PdZr (110) surface [Pm-3m] by ML-DFT-r2SCAN => surface energy 1.43 J/m2